Values estimated by a neural network for possibly hypothetical materials (not simulated directly):

ML-hybrid DFT (HSE06) gives Gd₂Ce₂O₅F₂ (I4/mmm) an estimated minimum direct band gap of 2.57 eV.